Surrogate-model predictions

Formula, Symmetry, Case, Theory, Result
monoclinic HfO2, P21/c, interstitial Co next to interstitial Fe, estimated HSE06, complex binding energy (positive means attraction) for (Co_i–Fe_i) (q = +2) formed from Co_i (q = +1) + Fe_i (q = +1) 0.05 eV
InGaZnO4, No. 10, "Zn-site Ti complexed with Ga-site Hf, long-range-ordered alloy", ML-estimated HSE06, complex binding energy (positive means attraction) for EF at the CBM -0.44 eV
4H-SiC, P63mc, Cd on Si's site next to Mg on Si's site, surrogate HSE06, complex binding energy (positive means attraction) for (Cd_Si–Mg_Si) (q = -2) formed from Cd_Si (q = -1) + Mg_Si (q = -1) -0.07 eV
cassiterite (SnO2), -, Sn-site Ta complexed with O-site Si, ML-HSE06, complex binding energy (positive means attraction) for neutral pair from neutral constituents 1.12 eV
cubic BN, -, missing N atom complexed with B-site Ge, ML-predicted HSE06, complex binding energy (positive means attraction) for (Ge_B–v_N) (q = -2) formed from Ge_B (q = -1) + v_N (q = -1) 6.57 eV
cuprite Cu2O, -, Cu-site Ta complexed with Cu-site Sc, ML-predicted HSE06, complex binding energy (positive means attraction) for neutral pair from neutral constituents 0.04 eV
baddeleyite (ZrO2), -, N interstitial complexed with a N interstitial, ML-predicted HSE06, complex binding energy (positive means attraction) for (N_i–N_i) (q = -3) formed from N_i (q = -2) + N_i (q = -1) 0.07 eV
beta-Ga2O3, -, Ni interstitial complexed with a Fe interstitial, ML-HSE06, complex binding energy (positive means attraction) for Fermi level at the host's own trapped hole's level -1.19 eV
wurtzite GaN, P63mc, Mg on Ga's site next to interstitial Ni, estimated HSE06, complex binding energy (positive means attraction) for EF at the VBM 1.36 eV
zincblende ZnS, No. 216, Zn-site W complexed with Zn-site Ge, ML-predicted HSE06, complex binding energy (positive means attraction) for neutral pair from neutral constituents 0.45 eV
cubic GaAs, -, missing As atom complexed with As-site Se, ML-predicted HSE06, complex binding energy (positive means attraction) for EF at the VBM -0.18 eV
2H-WSe2, -, W self-interstitial complexed with W-site B, surrogate HSE06, complex binding energy (positive means attraction) for neutral pair from neutral constituents 3.7 eV
CaF2, No. 225, missing Ca atom complexed with Ca-site Zr, surrogate HSE06, complex binding energy (positive means attraction) for (Zr_Ca–v_Ca) (q = +2) formed from Zr_Ca (q = +2) + v_Ca (q = 0) 0.51 eV
diamond cubic Si, Fd-3m, Au on Si's site next to interstitial N, surrogate HSE06, complex binding energy (positive means attraction) for EF at the VBM 0.91 eV
hexagonal La2O3, No. 164, Li interstitial complexed with La-site Al, ML-HSE06, complex binding energy (positive means attraction) for neutral pair from neutral constituents 0.81 eV
cubic Sc2O3, -, Sc-site Ti complexed with Sc-site Mo, ML-predicted HSE06, complex binding energy (positive means attraction) for (Mo_Sc–Ti_Sc) (q = +3) formed from Mo_Sc (q = +2) + Ti_Sc (q = +1) -0.33 eV